ML estimates for known or invented materials (not first-principles results).

Task: estimate the ML-hybrid DFT (HSE06) result for BaMgSn2Te3S3 (P4/nmm).
Answer: predicted band gap 0.59 eV

Task: estimate the ML-hybrid DFT (HSE06) result for the scandium yttrium telluride ScY5Te6 (C2/m, monoclinic).
Answer: predicted band gap 0.00 eV

Task: estimate the ML-hybrid DFT (HSE06) result for the barium cerium protactinium phosphide Ba2CePaP4 (P2/m, monoclinic).
Answer: predicted band gap 0.06 eV

Q: What does ML-hybrid DFT (HSE06) give for Cd3H3Se2SCl3 (Pmn21)?
A: The predicted band gap is 2.89 eV.

Task: estimate the ML-hybrid DFT (HSE06) result for K3PuZn2B2S8 (P63/mmc, hexagonal).
Answer: predicted band gap 2.71 eV

Q: What does ML-hybrid DFT (HSE06) give for KZrS2F (P21/m, monoclinic)?
A: The predicted band gap is 2.57 eV.

Task: estimate the ML-hybrid DFT (HSE06) result for CdCu2Ag2Sn2Te8Pd (I-4, tetragonal).
Answer: predicted band gap 0.17 eV

Task: estimate the ML-hybrid DFT (HSE06) result for Rb6BaPu4Tl2Se14 (Pm).
Answer: predicted band gap 0.31 eV

Q: What does ML-hybrid DFT (HSE06) give for Sb3ZrS4 (P2/c, monoclinic)?
A: The predicted band gap is 0.00 eV.

Q: What does ML-hybrid DFT (HSE06) give for K2TcO3F3 (P3m1)?
A: The predicted band gap is 4.48 eV.

Q: What does ML-hybrid DFT (HSE06) give for Ba2PoO5 (C2/c, monoclinic)?
A: The predicted band gap is 2.65 eV.

Q: What does ML-hybrid DFT (HSE06) give for AgNbSiS4 (R3m)?
A: The predicted band gap is 0.25 eV.

Task: estimate the ML-hybrid DFT (HSE06) result for the zinc manganese oxide ZnMnO3 (R32, rhombohedral).
Answer: predicted band gap 3.15 eV

Task: estimate the ML-hybrid DFT (HSE06) result for K3Y4AgSe2S6 (R-3m, rhombohedral).
Answer: predicted band gap 2.63 eV

Task: estimate the ML-hybrid DFT (HSE06) result for Y2Mo2O7(UO3)2·H2O (C2/c, monoclinic).
Answer: predicted band gap 3.48 eV

Q: What does ML-hybrid DFT (HSE06) give for the strontium lanthanum scandium oxide SrLaSc2O6 (Pc, monoclinic)?
A: The predicted band gap is 0.00 eV.

Task: estimate the ML-hybrid DFT (HSE06) result for Ba4Rh3NbO12 (R-3m).
Answer: predicted band gap 0.83 eV

Task: estimate the ML-DD-RSH-CAM with r2SCAN's spin-orbit coupling result for Ca11AsSe8S4 (P1, triclinic).
Answer: predicted band gap 1.67 eV

Task: estimate the ML-hybrid DFT (HSE06) result for the barium lead oxide Ba3Pb2O7 (Cmmm, orthorhombic).
Answer: predicted band gap 1.34 eV

Task: estimate the ML-hybrid DFT (HSE06) result for the magnesium tungsten molybdenum nitride MgW2MoN6 (R3m, rhombohedral).
Answer: predicted band gap 1.60 eV

Q: What does ML-hybrid DFT (HSE06) give for C4H14Al2Se2O10P2 (P21/c, monoclinic)?
A: The predicted band gap is 6.11 eV.

Q: What does ML-hybrid DFT (HSE06) give for the potassium sodium copper fluoride K3NaCu2F8 (R-3c, rhombohedral)?
A: The predicted band gap is 4.32 eV.

Q: What does ML-hybrid DFT (HSE06) give for CaBi3Ge3As5O24 (P3, trigonal)?
A: The predicted band gap is 4.04 eV.

Q: What does ML-hybrid DFT (HSE06) give for Sr2Sc2IrRuO12 (P312, trigonal)?
A: The predicted band gap is 1.46 eV.

Q: What does ML-hybrid DFT (HSE06) give for the magnesium zinc iridium fluoride Mg8ZnIr7F48 (R-3, rhombohedral)?
A: The predicted band gap is 0.67 eV.

Task: estimate the ML-hybrid DFT (HSE06) result for MgThP2 (R-3m).
Answer: predicted band gap 1.07 eV

Task: estimate the ML-GW (G0W0 from r2SCAN) result for K2Pb(SeO4)2 (Cmmm, orthorhombic).
Answer: predicted band gap 6.32 eV

Task: estimate the ML-hybrid DFT (HSE06) result for the sodium thallium gallium chloride NaTlGa2Cl8 (R-3, rhombohedral).
Answer: predicted band gap 5.76 eV

Q: What does ML-hybrid DFT (HSE06) give for Ba2Zn3Sn2Ge3As10 (Cm, monoclinic)?
A: The predicted band gap is 0.35 eV.

Q: What does ML-hybrid DFT (HSE06) give for Y2MgAlBO7 (P21, monoclinic)?
A: The predicted band gap is 6.27 eV.

Task: estimate the ML-GW (G0W0 from r2SCAN) result for Ba(C3H2O3Cl3)2·2H2O (P-1).
Answer: predicted band gap 6.09 eV

Task: estimate the ML-hybrid DFT (HSE06) result for K4BeBi2 (R-3m).
Answer: predicted band gap 1.15 eV